Estimates for ideal, clean interfaces

Pbcn W2C(010) on Cmcm YSi(111) / ML-estimated r2SCAN+rVV10 / work of separation: 3.5 J/m^2
film of monoclinic Nb2Se3(10-1) on cubic germanium(110) / ML-estimated r2SCAN+rVV10 (remark: this method failed a lab check: work of separation) / work of separation: 0.9 J/m^2